Surrogate-model predictions

α-quartz silica, C_O–Sr_Si
functional: ML-predicted HSE06
remark: shallow levels aren't counted
(-3/-2) defect level above the top of the valence band: 6.68 eV

monoclinic zirconia [P21/c], Ga_O–N_i
functional: ML-predicted HSE06
remark: shallow levels aren't counted
(+2/+4) defect level above the top of the valence band: 2.14 eV

h-BN [P63/mmc], F on N's site next to interstitial K
functional: estimated HSE06
remark: shallow levels aren't counted
acceptor ionization energy (-1/0): 3.9 eV

β-gallium oxide [C2/m], O_Ga–Li_i
functional: ML-estimated HSE06
remark: shallow levels aren't counted
(0/+1) defect level above the top of the valence band: 2.34 eV

θ-alumina [C2/m], S_O–Y_Al
functional: estimated HSE06
remark: shallow levels aren't counted
(+3/+4) defect level above the top of the valence band: 0.3 eV

ferroelectric orthorhombic hafnium oxide, Li_Hf–Ta_Hf
functional: ML-estimated HSE06
remark: shallow levels aren't counted
(+1/+2) defect level above the top of the valence band: 0.54 eV

4H-silicon carbide, Mg_Si–Cl_i
functional: ML-HSE06
remark: shallow levels aren't counted
(0/+1) defect level above the top of the valence band: 0.48 eV

β-Si3N4 [P63/m], Ge on Si's site next to interstitial Fe
functional: estimated HSE06
remark: shallow levels aren't counted
acceptor ionization energy (-1/0): 4.27 eV

carbon (C) [Fd-3m], C_i–K_i
functional: estimated HSE06
remark: shallow levels aren't counted
acceptor ionization energy (-1/0): 3.58 eV

HZO (HfZrO4) [Pc], Al_Zr–P_Hf, an ordered alloy
functional: surrogate HSE06
remark: shallow levels aren't counted
(+1/+2) defect level above the top of the valence band: 0.64 eV

hexagonal gallium nitride, Mn_Ga–C_i
functional: surrogate HSE06
remark: shallow levels aren't counted
acceptor ionization energy (-1/0): 2.55 eV

ceria (CeO2) [Fm-3m], Te on O's site next to interstitial N
functional: surrogate HSE06
remark: shallow levels aren't counted
(-2/-1) defect level above the top of the valence band: 3.5 eV

zinc-blende indium phosphide, C_P–Mn_i
functional: surrogate HSE06
remark: shallow levels aren't counted
(0/+1) defect level above the top of the valence band: 0.85 eV

wurtzite aluminum nitride, C_N–Co_i
functional: ML-predicted HSE06
remark: shallow levels aren't counted
acceptor ionization energy (-1/0): 5.3 eV

c-indium oxide, Al_In–Mn_i
functional: ML-estimated HSE06
remark: shallow levels aren't counted
(+3/+4) defect level above the top of the valence band: 0.66 eV

rhombohedral LaAlO3 [R-3c], Mn on La's site next to Ta on La's site
functional: ML-estimated HSE06
remark: shallow levels aren't counted
(+1/+2) defect level above the top of the valence band: 1.83 eV